# Machine-learning estimates for possibly hypothetical materials (not simulated directly)

crystal; symmetry; method; result
Na2GeBrCl3; Cm, no. 8; ML-r2SCAN+rVV10; atomization energy per atom 3.17 eV per atom
KAgMoO4 (potassium silver molybdenum oxide); Pnma, no. 62; ML-r2SCAN meta-GGA; high-frequency polarizability α_∞ 11.9 Å³ per formula unit